Properties predicted by machine learning for materials that may not exist

ML-DFT-r2SCAN gives Ce2Pt6Zn in P-3m1, trigonal a formation energy of -0.97 eV/atom.

ML-HSE06+SOC gives the germanium–SiGe (50% Ge) heterointerface grown on Ge0.9Sn0.1(110) (remark: this method failed a lab check) a hole barrier from the first layer into the second of 0.28 eV.

ML-DFT-r2SCAN predicts that Ag and Ba on each other's sites in BaAgV3O9 in P212121 (charge: 0) has an energy to exchange two nearby atoms of 1.06 eV.

ML-r²SCAN+rVV10 predicts that the (121) surface of Na3AlSb2 in Ibam has a surface energy of 0.43 J/m2.

ML-r²SCAN+rVV10 predicts that Y6OsI10 in P-1, triclinic has a hole mass of 2.07 m_e.

ML-DFT-r2SCAN gives the (10-1) surface of Ca2BN in P21/c a surface energy of 0.64 J/m2.

ML-DFT-r2SCAN predicts that CaGa2As2 in R-3m, rhombohedral has a bulk modulus of 62 GPa.

ML-r²SCAN+rVV10 with HSE06 band edges predicts that Ni on Mg's site in MgZnSe2 in I-42d (remark: further charges may be stable) has a transition level above valence band (0/-1) of 2.30 eV.

ML-r²SCAN+rVV10 gives a (111)-oriented pyrochlore Er2Ti2O7 surface (remark: 4f levels left out) an ionization energy of 6.52 eV.

an ML model of a dielectric-dependent hybrid+SOC gives the Ba0.5Pb0.5TiO3–potassium niobate heterointerface grown on Ba0.5Pb0.5Zr0.5Sn0.5O3(001) (remark: this method failed a lab check) a hole barrier from the first layer into the second of 0.37 eV.

ML-HSE06+SOC predicts that the indium arsenide–ZnCdTe (56.25% Zn) heterointerface grown on InP(110) (remark: this method failed a lab check) has a hole barrier from the first layer into the second of -0.05 eV.

ML-r²SCAN+rVV10 gives C20H16Cl2O4S2 in P-1, triclinic a predicted band gap of 2.79 eV.

ML-DFT-r2SCAN predicts that ZrRhIrIn in F-43m, cubic has a shear modulus of 45.5 GPa.

ML-r²SCAN+rVV10 with HSE06 band edges gives Mg-ended potassium magnesium fluoride (001) with a copper(001) overlayer an electron barrier of 4.51 eV.

ML-DFT-r2SCAN gives As(SO4)2Cl in P-3m1, trigonal a predicted band gap of 3.65 eV.

ML-DFT-r2SCAN gives SrYAgMg in Amm2, orthorhombic a shear modulus of 14.2 GPa.

ML-DFT-r2SCAN gives a single Ge ↔ Sc site swap in Sc2Ir5GeB2 in P4/mbm, tetragonal (charge: 0) an energy to exchange two nearby atoms of 2.45 eV.

ML-DFT-r2SCAN predicts that La5Cu2Sn5Au3 in P63mc has a phonon-limited resistivity at 300 K of 87 μΩ cm.

ML-r²SCAN+rVV10 gives a-AlNbOx (Al:Nb = 91:9) (remark: a learned potential made the glass) a Young's modulus of 158 GPa.

ML-r²SCAN with HSE06 band edges predicts that Si on La's site in BaLa2Sc2O7 in P42/mnm (in the growth that favours it most) (remark: further charges may be stable) has a formation energy with Fermi level in mid gap of 1.83 eV.

ML-r²SCAN with HSE06 band edges gives F_O in olivine Mg2GeO4 (defect formation energy minimized over growth conditions) (remark: further charges may be stable) a formation energy with Fermi level in mid gap of 0.57 eV.

ML-r²SCAN+rVV10 predicts that F-43m CuCl(110) on Pm-3m ZrRu(100) (remark: this method failed a lab check) has a work of separation of 2.47 J/m².

ML-r²SCAN+rVV10 with HSE06 band edges predicts that ZnPdF6(01-12) covered by zinc hexafluorostannate (01-12) has a valence offset (film less substrate) of -0.52 eV.

ML-r²SCAN with HSE06 band edges predicts that YPd3 deposited on 3C-SiC(110) (remark: this method failed a lab check) has an electron barrier of 0.66 eV.

ML-r²SCAN+rVV10 gives tin tungstate (010) with a CsAuCl3(001) overlayer (remark: this method failed a lab check) a work of separation of 0.28 J/m².

ML-DFT-r2SCAN predicts that a (114)-oriented Ac11TcAg14Ge15 surface in Immm, orthorhombic has a work function of 3.52 eV.

ML-r²SCAN+U gives Ag3Ni3PdO8 in C2/m, monoclinic a bulk modulus of 126 GPa.

ML-r²SCAN+rVV10 with HSE06 band edges gives zirconium silicate (101) with a sodium(110) overlayer an electron barrier of 1.65 eV.

ML-DFT-r2SCAN gives Th3PuO8 in R-3m, rhombohedral an electronic permittivity by r2SCAN of 4.95.

ML-DFT-r2SCAN predicts that Sr3V6Co4Si4C2 in F-43m, cubic has a shear modulus of 72 GPa.

ML-r²SCAN with HSE06 band edges predicts that O_i in C14H11ClN2O4S in P2_1, monoclinic (remark: further charges may be stable) has a transition level above valence band (+1/0) of 0.45 eV.

ML-r²SCAN+rVV10 with HSE06 band edges gives the bismuth(01-12)/ML zirconium diselenide contact (remark: this method failed a lab check) an electron barrier of 0.24 eV.